Surrogate-model predictions

Calculations on TaTe2(20-1) [C2/m]/NbGa3(101) [I4/mmm] with estimated r2SCAN+rVV10 yield a work of separation W_sep of 1.1 J/m2.

Calculations on AlP(110) [F-43m]/AlGaAs2(112) [P-4m2] [zincblende (110)] with estimated r2SCAN+rVV10 yield a work of separation W_sep of 2.1 J/m2.